Estimates from a network trained on simulations for materials that may not exist (not calculations)

According to ML-HSE06 hybrid DFT, CuAlTeS [Cc, #9] has an electronic permittivity of 6.75. At the ML-r2SCAN meta-GGA level, AlTiTaB6 [P6mm] shows an energy of formation of -0.63 eV per atom. According to ML-r2SCAN meta-GGA, a (1 0 0) slab of Sr2PdO3 [Immm, #71] has an ionization potential of 2.96 eV. According to ML-r²SCAN+U, CoMnCuO4 [P4122, #91] has a hole mass of 3.3 m_e. At the ML-r2SCAN meta-GGA level, the (111) surface of Bi2Cu5Y4O14 [P-1] shows a surface energy of 0.82 J/m². According to ML-HSE06 hybrid DFT, a gold substitutional on vanadium in LaV3O9 [P21/m, #11] (remark: further charges may be stable) has a transition level above valence band (+1/0) of 1.39 eV. According to ML-r2SCAN meta-GGA, a neutral oxygen vacancy defect in tuite (Ca3P2O8) (O-rich) has a defect formation energy of 5.12 eV. According to ML-r²SCAN+rVV10, Pm-3m RuAl(110) on Fd-3m Si(100), fit 2 (remark: this method failed a lab check) has a work of separation of 3.68 J/m². According to ML-r²SCAN+rVV10 on a learned potential's paths, interstitial tellurium diffusion in Cs2TeAs [Cmcm, #63] (ion charge: 1, path: the easiest) has a migration barrier of 0.42 eV. According to ML-r2SCAN meta-GGA, Ir8Sn2B [I-42m, #121] has a plasma frequency of 2.72 eV. At the ML-SCAN level, RhCuSi [Pnma, #62] shows a predicted band gap of 0.00 eV. At the ML-r2SCAN meta-GGA level, a neutral germanium vacancy defect in YPtGe2 [Cmcm, #63] (Ge-rich) shows a defect formation energy of 0.78 eV. According to ML-r2SCAN meta-GGA, Ca2Sn3S4O4 [P21/c] has a shear modulus of 25.4 GPa. At the ML-r2SCAN meta-GGA level, the (100) surface of Hf3Si [P42/n] shows a work function of 3.62 eV. According to ML-r2SCAN meta-GGA, a (1 0 -1) slab of Li2Sn2Se3 [P-1, #2] has a surface energy of 0.20 J/m². According to ML-r2SCAN meta-GGA, the (Ni_Fe + Fe_Ni) defect complex in Ni3FeO6 [Cmmm, #65] (charge: 0) has an energy to exchange two nearby atoms of 0.14 eV. At the ML-r²SCAN+rVV10 level, AlHfO2(BO3) [P-1, #2] (remark: without LO-TO splitting) shows a top optical phonon of 1273 cm⁻¹. According to ML-r2SCAN meta-GGA, Sr2BP2F [Pnma] has a static permittivity of 10.7. According to ML-DFT (PBEsol), the (11-22) surface of Hf5Si3P [P63/mcm] has a work function of 3.93 eV. At the ML-r²SCAN with HSE06's shift level, amorphous Hf–Ti–Si–O (22 at.% Hf, 8.7 at.% Ti, 2.7 at.% Si and 66.7 at.% O) (remark: a learned potential made the glass; this method failed a lab check) shows a predicted Tauc gap of 4.33 eV. According to ML-r²SCAN+rVV10, K4Li4Cu8Te7O [C2/m] has a bulk modulus of 37.3 GPa. At the ML-r²SCAN with HSE06 band edges level, AlN(000-1) covered by MgAg (remark: this method failed a lab check) shows an electron barrier of 2.28 eV. According to ML-r2SCAN meta-GGA, amorphous Fe54P46 oxide (remark: a learned potential made the glass) has a static dielectric constant of 8.6. At the ML-r²SCAN with HSE06 band edges level, Se on F's site in KPdF5 [P212121] (in the growth that favours it most) (remark: further charges may be stable) shows a formation energy with Fermi level in mid gap of 3.17 eV. At the ML-TASK level, C4H6O2S4 [P63] shows a predicted band gap of 3.87 eV. At the ML-r²SCAN+rVV10 level, C12H22B12Cl12N4 [P-1, #2] shows a hole mass of 10.8 m_e. At the ML-r2SCAN meta-GGA level, LiTiO(VO4) [C2/c, #15] shows a hole mass of 2.83 m_e. According to ML-r2SCAN meta-GGA, KBO2 [R-3c, #167] has a mean electron mass of 0.57 electron masses. According to ML-r²SCAN with hybrid band edges, a-Sc0.7Ti0.3O1.65 deposited on monolayer WS2 (remark: a learned potential made the glass; this method failed a lab check) has an electron barrier of 1.44 eV. According to ML-r2SCAN meta-GGA, the (21-30) surface of RbNaDy2O4 [P63mc] (remark: 4f levels left out) has an ionization potential of 3.78 eV. According to ML-HSE06 + SOC, the Sn0.125Ge0.875/Mg0.875Cd0.125S heterojunction grown on Si0.21875Ge0.78125(001) (remark: this method failed a lab check) has an electron barrier from the first layer into the second of 0.47 eV. At the ML-HSE06 hybrid DFT level, As on In's site in In3AlAs4 [P-43m] (remark: further charges may be stable) shows a transition level above valence band (0/-1) of 1.46 eV.